Neural-network predictions for materials that may not exist (not calculations)

Ag2MgSiTeS3 in Cm, monoclinic
functional: ML-r2SCAN+rVV10
electron effective mass: 0.236 m0